Learned estimates of DFT results (not calculations):

Compound & Symmetry & System & Method & Remark & Result \\
\hline
CoN$_{4}$Zr$_{6}$ & I4/mmm & - & ML-r2SCAN, quasi-harmonic to first order & - & mean linear thermal expansion at 300 K by r2SCAN 6.5 10⁻⁶/K \\
AgNiSn & P-4n2 & - & ML-r2SCAN & without LO-TO splitting & highest zone-center phonon frequency 220 cm⁻¹ \\
Fe$_{3}$Ga$_{2}$In$_{2}$Ru & P3 & - & ML-r2SCAN & - & shear modulus 44.9 GPa \\
BiCu$_{8}$Ga$_{7}$O$_{16}$ & C2/m & at 300 K & ML-r2SCAN & - & isotopically pure lattice thermal conductivity 9.9 W/(m K) \\
Cu$_{3}$P$_{8}$Zr$_{6}$ & R-3m & (01-12) slab & an ML model of the study of adsorption in HSE06 (starting from r2SCAN's structures) & - & adsorption energy of CO by HSE06 -0.99 eV \\
Pm-3m YbHg(100) on F-43m CdS(110) & - & - & ML-r2SCAN+rVV10 & this method failed a lab check & work of separation 1.97 J/m² \\
Mg4Rh7As6 & Im-3m & - & ML-r2SCAN & - & resistivity at 300 K 60 μΩ cm \\
As$_{4}$CsIO$_{6}$ & P6/mmm & - & ML-HSE06 & - & electronic permittivity 3.87 \\
BT2 & Pnma & iron dopant on a titanium site (FeTi) & ML-HSE06 & further charges may be stable & transition level above valence band (0/-1) 1.64 eV \\
NaNbO3 & Cc & - & ML-r2SCAN & - & bulk modulus 88 GPa \\
Mg$_{2}$Ni$_{2}$O$_{10}$PtTe$_{2}$ & P2$_{1}$2$_{1}$2$_{1}$ & - & ML-HSE06 & - & electronic permittivity 4.25 \\
Pm4MgGa4Ni3O16 & P21/c & - & ML-r2SCAN & - & electronic permittivity by r2SCAN 4.35 \\